Machine-learning estimates, not calculations

Calculations on Pb(111) on Pd-ended PdCoO2(0001) (delafossite structure) with ML-predicted r2SCAN+rVV10 (remark: this method has passed no lab check, and failed one on pairs that react) yield a work of separation (WoS) of 3.32 J/m².
Calculations on FePt(001) [P4/mmm] with a NbB(010) [Cmcm] overlayer with ML-predicted r2SCAN+rVV10 yield a work of interfacial separation of 4.4 J/m².
Calculations on P63/mmc Be(0001) on Fddd RuAl2(001) with ML-predicted r2SCAN+rVV10 (remark: this method failed a lab check: work of separation) yield a work of interfacial separation of 3.14 J/m².
Calculations on Ni(111) on TiO2(100) (rutile structure) with ML-predicted r2SCAN+rVV10 (remark: this method failed a lab check: a work of adhesion's change between two substrates) yield a work of separation (WoS) of 1.05 J/m².
Calculations on Ta3Al2C(100) [P4_132] with a Sr(10-10) [P6_3/mmc] overlayer with ML-predicted r2SCAN+rVV10 yield a work of interfacial separation of 2.11 J/m².
Calculations on Zn(0001) on NaTaO3(010) (orthorhombic perovskite structure) with ML-predicted r2SCAN+rVV10 (remark: this method failed a lab check: a work of adhesion's change between two substrates) yield a work of separation (WoS) of 0.53 J/m².
With ML-predicted r2SCAN+rVV10, we obtain for Im-3m Cr(100) on F-43m BAs(100) (remark: this method failed a lab check: work of separation) a work of interfacial separation of 3.09 J/m².
With ML-predicted r2SCAN+rVV10, we obtain for NbRu(101) [P4/mmm] with a Hf2Si(001) [I4/mcm] overlayer a work of interfacial separation of 4.34 J/m².
With ML-predicted r2SCAN+rVV10, we obtain for C(0001) [P6_3/mmc] with a TbAs(100) [Fm-3m] overlayer a work of interfacial separation of 0.15 J/m².
Calculations on MgB2(10-11) [P6/mmm] with a RuAl(100) [Pm-3m] overlayer with ML-predicted r2SCAN+rVV10 yield a work of interfacial separation of 5.02 J/m².
Calculations on LiH(100) [Fm-3m] with a DyH2(110) [Fm-3m] overlayer with ML-predicted r2SCAN+rVV10 (remark: this method failed a lab check: work of separation) yield a work of interfacial separation of 0.62 J/m².
With ML-predicted r2SCAN+rVV10, we obtain for Fm-3m LaN(100) on P-4m2 AlInAs2(001) [zincblende (100)] a work of interfacial separation of 1 J/m².